Crystal	Space group	Case	Method	Remark	Result
AlYO2Se	Cmc21	neutral V(Al), Al-rich growth conditions	ML-DFT (r2SCAN)	-	E_f 8.0 eV
ReFe3O8	Pmm2	-	ML-DFT (r2SCAN)	-	bulk modulus B_0 93 GPa
Br impurity in Al at T = 400 K	-	-	ML-DFT (r2SCAN)	-	ΔG_seg at grain boundaries -1.7 eV
MnPSiO4	Imma	-	ML-r2SCAN+U	-	bulk modulus B_0 190 GPa
VAlY3HSO11	P4mm	-	ML-hybrid DFT (HSE06)	-	electronic contribution to the dielectric constant 3.3
MoMn4N4	I4/m	-	ML-DFT (r2SCAN)	-	shear modulus of elasticity 92 GPa
tetragonal CoPt(001) on top of monoclinic YTaO4(010), lattice match 3	-	-	ML-r2SCAN+rVV10 with HSE06 band edges	this method failed a lab check	Schottky barrier to the conduction band 1.1 eV
Ca4Si2O7F2	P21/c	O(i)	ML-r2SCAN with HSE06 band edges	further charges may be stable	donor level (+/0) above E_v 0.9 eV
cubic TiN(100) on top of α-Cr2O3(0001)	-	-	ML-r2SCAN+rVV10 with HSE06 band edges	this method failed a lab check	Schottky barrier to the conduction band 1.3 eV
InGaBeGeN4	Pc	-	ML-DD-RSH-CAM with spin-orbit coupling	-	predicted bandgap energy 3.5 eV
ErZn12 in contact with InAlAs2(001)	-	-	ML-DFT (r2SCAN)	-	interface energy E_int 0.6 J/m2
HfScC2	I41/amd	(100) facet	ML-DFT (r2SCAN)	-	workfunction 4.3 eV